Approximate values from a learned model for possibly hypothetical materials.

With ML-r²SCAN+rVV10 with HSE06 band edges, we obtain for 1L-HfS₂ on a Mg(0001) electrode (remark: this method failed a lab check) a barrier height Φ_Bn of 0.26 eV.
With ML-r²SCAN+rVV10 with HSE06 band edges, we obtain for 1L-BiOI on an Au(111) electrode (remark: this method failed a lab check) a barrier height Φ_Bn of -0.23 eV.
Calculations on monolayer ZrSe2 on PtTe with ML-r²SCAN+rVV10 with HSE06 band edges (remark: this method failed a lab check) yield a barrier height Φ_Bn of 0.24 eV.
Calculations on 1L-PtS₂ on a Cr(110) electrode with ML-r²SCAN+rVV10 with HSE06 band edges (remark: this method failed a lab check) yield a barrier height Φ_Bn of 1.42 eV.
With ML-r²SCAN+rVV10 with HSE06 band edges, we obtain for monolayer GaS on Cu(110) (remark: this method failed a lab check) a barrier height Φ_Bn of 0.51 eV.
Calculations on 1L-Sb₂Te₃ on a Co(101̄0) electrode with ML-r²SCAN+rVV10 with HSE06 band edges (remark: this method failed a lab check) yield a barrier height Φ_Bn of -0.26 eV.
Calculations on 1L-α-In₂Se₃ (tetrahedral In down) on a Ni(100) electrode with ML-r²SCAN+rVV10 with HSE06 band edges (remark: this method failed a lab check) yield a barrier height Φ_Bn of 0.23 eV.
With ML-r²SCAN+rVV10 with HSE06 band edges, we obtain for 1L-Bi₂Te₃ on a Mo(110) electrode (remark: this method failed a lab check) a barrier height Φ_Bn of -0.68 eV.
With ML-r²SCAN+rVV10 with HSE06 band edges, we obtain for monolayer α-In2Se3 (octahedral In down) on Os(0001) (remark: this method failed a lab check) a barrier height Φ_Bn of -0.21 eV.
With ML-r²SCAN+rVV10 with HSE06 band edges, we obtain for 1L-PbI₂ on a NiSi₂(111) electrode (remark: this method failed a lab check) a barrier height Φ_Bn of 0.23 eV.
Calculations on 1L-α-In₂Se₃ (octahedral In down) on a Ru(112̄0) electrode with ML-r²SCAN+rVV10 with HSE06 band edges (remark: this method failed a lab check) yield a barrier height Φ_Bn of -0.05 eV.
Calculations on 1L-antimonene on a HfSiS electrode with ML-r²SCAN+rVV10 with HSE06 band edges (remark: this method failed a lab check) yield a barrier height Φ_Bn of 1.22 eV.